These calculated values have been blurred a little, so none is exact

We ran approximate HSE06 on N at a site normally held by C as a nearest neighbour of Al at a site normally held by C in diamond and found that its binding energy (positive if they attract) (Al_C(-1) + N_C(+1) → Al_C–N_C(0)) is 2.81 eV.
We ran approximate HSE06 on the V_Mg-H_i complex in MgO [Fm-3m] and found that its fixed-charge binding energy for v_Mg(-2) + H_i(-1) → v_Mg–H_i(-3) is -0.74 eV.
We ran approximate HSE06 on a nearest-neighbor pair of substitutional P on the Si sublattice and Mg on the Si site in 4H-SiC and found that its binding energy of the pair in charge state -1 is 1.28 eV.
When B on Si's site next to N on O's site in Si2N2O [Cmc21] is calculated with approximate HSE06, the complex binding energy, B_Si(-1) + N_O(0) → B_Si–N_O(-1) is 0.53 eV.
When a complex of substitutional F on the O sublattice and Li replacing a Zn atom in B4 ZnO is calculated with approximate HSE06 (remark: Li_Zn probably holds its hole too weakly here), the fixed-charge binding energy (q = 0) is 1.02 eV.
We ran approximate HSE06 on the 1NN complex of substitutional N on the As site with a vacancy on the Ga sublattice in zinc-blende GaAs [F-43m] (remark: v_Ga can rearrange into a lower defect) and found that its binding energy (positive if they attract) (between neutral defects) is 0.42 eV.
We ran approximate HSE06 on Zn at a site normally held by Cu with Zn at a site normally held by Cu as its nearest neighbour in Cu2O [Pn-3m] and found that its binding energy associated with Zn_Cu(+1) + Zn_Cu(+1) → Zn_Cu–Zn_Cu(+2) is -0.66 eV.
When lanthanum in place of one hafnium atom paired with nitrogen substituting for oxygen in hafnon, HfSiO4 is calculated with approximate HSE06, the reaction energy gain for La_Hf(-1) + N_O(-1) → La_Hf–N_O(-2) is -0.69 eV.
When the first-neighbour pair formed by the N monovacancy and a single Zr atom replacing Al in wurtzite AlN is calculated with approximate HSE06, the charge-conserving binding energy for Zr_Al(+1) + v_N(0) → Zr_Al–v_N(+1) is 1.47 eV.
When an empty Ga lattice site as a nearest neighbour of F on the N sublattice in wurtzite GaN is calculated with approximate HSE06, the charge-conserving binding energy for F_N(+2) + v_Ga(-1) → F_N–v_Ga(+1) is 2.99 eV.
We ran approximate HSE06 on a nearest-neighbor pair of interstitial Cu and a Ba atom occupying a Hf site in monoclinic HfO2 (remark: the host may rearrange around Ba_Hf(0)) and found that its E_B (neutral) is 5.24 eV.
When a missing Si atom beside a F_O substitution in α-quartz SiO2 [P3221] is calculated with approximate HSE06 (remark: the host may rearrange around F_O(0)), the neutral binding energy is 6.28 eV.
When the B-on-Si substitution in the first coordination shell of one B atom in place of a host Si atom in diamond cubic Si is calculated with approximate HSE06, the binding energy in the neutral charge state is -0.57 eV.
When an Al atom occupying a Ga site paired with a missing Ga atom in InGaZnO4 [P2/m] (an ordered alloy) is calculated with approximate HSE06 (remark: Al_Ga–v_Ga can rearrange into a lower defect; v_Ga can rearrange into a lower defect), the pair binding energy (Al_Ga(0) + v_Ga(-3) → Al_Ga–v_Ga(-3)) is 0.03 eV.
When the 1NN complex of the Sn vacancy with substitutional F on the O site in rutile SnO2 [P42/mnm] is calculated with approximate HSE06 (remark: F_O–v_Sn can rearrange into a lower defect; v_Sn(-4) may not be converged; v_Sn can rearrange into a lower defect), the fixed-charge binding energy for F_O(+1) + v_Sn(-4) → F_O–v_Sn(-3) is 2.58 eV.
We ran approximate HSE06 on the C_O-Hf_Al pair in α-Al2O3 [R-3c] and found that its association energy for C_O(0) + Hf_Al(+1) → C_O–Hf_Al(+1) is 0.5 eV.
When Y at a Sn site paired with an O vacancy in tetragonal SnO is calculated with approximate HSE06 (remark: Y_Sn–v_O(+3) has rearranged away from the named sites), the binding energy for E_F pinned at the valence band's top is -0.52 eV.
When substitutional C on the Si site as a nearest neighbour of O substituting for N in beta-Si3N4 is calculated with approximate HSE06 (remark: the host may rearrange around O_N(-1)), the pair binding energy at total charge -2 is 1.87 eV.
When the V_Al-H_i pair in rhombohedral LaAlO3 [R-3c] is calculated with approximate HSE06, the pair binding energy (v_Al(-3) + H_i(+1) → v_Al–H_i(-2)) is 2.75 eV.
We ran approximate HSE06 on a complex of Li replacing a Ga atom and Si at a Ga site in β-Ga2O3 and found that its complex binding energy, Li_Ga(0) + Si_Ga(+1) → Li_Ga–Si_Ga(+1) is 0.58 eV.
We ran approximate HSE06 on F on O's site next to interstitial F in monoclinic ZrO2 (remark: F_O–F_i(+2) can rearrange into a lower defect; F_O–F_i can rearrange into a lower defect; F_i(+1) can rearrange into a lower defect; F_i can rearrange into a lower defect) and found that its energy lowering upon pairing, F_O(+1) + F_i(+1) → F_O–F_i(+2) is 0.25 eV.
When Ga on In's site next to Ga on In's site in bixbyite In2O3 is calculated with approximate HSE06, the neutral complex dissociation energy is 0.06 eV.
We ran approximate HSE06 on the Cl_Te substitutional defect next to an empty Te lattice site in cubic ZnTe (remark: the host may rearrange around Cl_Te–v_Te(-1); the host may rearrange around Cl_Te(-1); v_Te can rearrange into a lower defect) and found that its binding energy (positive if they attract) (Cl_Te(-1) + v_Te(0) → Cl_Te–v_Te(-1)) is 1.31 eV.
When fluorine on the oxygen site paired with hafnium on the lanthanum site in hexagonal La2O3 [P-3m1] is calculated with approximate HSE06 (remark: a level of F_O(0) may be missing; a level of Hf_La(0) may be missing), the binding energy for all-neutral constituents is 0.42 eV.